Machine-learning estimates, not calculations

Calculations on Fdd2 Ba3P4(110) on F-43m InAs(100) with estimated r2SCAN+rVV10 yield a work of separation of 1 J/m².

With estimated r2SCAN+rVV10, we obtain for Ru (0001)/Y-ended YB2 (11−21) (remark: this method has passed no lab check, and failed one on pairs that react) a work of separation of 3.1 J/m².

With estimated r2SCAN+rVV10, we obtain for the RbBr (100) [Fm-3m]/SiC (100) [F-43m] interface a work of separation of 0.5 J/m².

With estimated r2SCAN+rVV10, we obtain for the HoHg (110) [Pm-3m]/TmNiSb (110) [F-43m] interface (remark: this method failed a lab check: work of separation) a work of separation of 2.2 J/m².

Calculations on the TaTe2 (20-1) [C2/m]/Ni3Sn4 (100) [C2/m] interface with estimated r2SCAN+rVV10 yield a work of separation of 1.4 J/m².

With estimated r2SCAN+rVV10, we obtain for P63/mmc Os(0001) on P6/mmm MgB2(10-11) a work of separation of 3.9 J/m².

Calculations on Fm-3m Au(100) on Fm-3m Co2FeAl(100) with estimated r2SCAN+rVV10 yield a work of separation of 4 J/m².

With estimated r2SCAN+rVV10, we obtain for the LuPd (111) [Pm-3m]/CoGe (110) [C2/m] interface a work of separation of 3.1 J/m².

With estimated r2SCAN+rVV10, we obtain for the Ba3Nb2O8 (0001) [R-3m]/LiNbO2 (0001) [P63/mmc] interface a work of separation of 1.5 J/m².

With estimated r2SCAN+rVV10, we obtain for the Fe (111) [Im-3m]/Sr2Si (100) [Pnma] interface (remark: this method failed a lab check: work of separation) a work of separation of 1.9 J/m².

Calculations on P63/mmc PdTe(10-10) on P4/nmm LaOCl(001) with estimated r2SCAN+rVV10 (remark: this method failed a lab check: work of separation) yield a work of separation of 0.3 J/m².

Calculations on P6/mmm YB2(11-20) on Cmcm YGe(001) with estimated r2SCAN+rVV10 yield a work of separation of 2.2 J/m².